Estimates, from a fitted model

Columns: ML-estimated Debye temperature [K]; ML-estimated volume per atom [Å³ per atom]
Mo5Si1.94P1.06 is 447 14.06
BaSi2Fe2 is 355 19.42
Lu0.1Sc0.9FeSi is 455 15.34
BiLu3 is 173 27.5
Co2ZnK4Ge2As6 is 225 24.8
BaS4Ge12 is 256 23.0
SmSi3Ni0.1Pt4.9 is 272 16.15
BiPtEr is 207 24.0
AlMn2As is 386 15.16
Mg0.97Pb0.03 is 361 23.3
Nd3Nb2Co3Ge9B2 is 382 16.41
YAsS4 is 274 23.3
Ta0.96Si0.04Se2 is 198 21.9
AgP is 235 19.16
Bi2RhPt0.4Pd0.6 is 177 21.0
AlPtSr is 225 22.5
Ge0.18Te0.2Pb0.82Se0.8 is 172 28.9
Sr2BReO6 (Fm-3m) is 421 12.15
CdNd2Si2 is 323 23.2
TaSi2Ir2 is 265 14.50
Li2CuH2 is 502 9.33
Cu3SiNi2 is 394 11.34
Pd2LaH2 is 249 13.62
Nb2.95V0.05CrS6 is 421 17.31
Si2CuPd is 370 14.27
Pb2Na5S6 is 207 24.3
Ti3Al0.51Ga0.49 is 463 16.68
MnFeBi3 is 128 24.2
Au0.37Pd0.63Te2 is 188 25.2
BiAg (P4/mmm) is 123 24.4
Rh17Se15 is 308 16.76
Hf2Tm2O7 is 455 12.78